Sc in Ni at 550 K was studied in ML-r2SCAN, where its ΔG_seg (bulk → GB) equals -0.95 eV.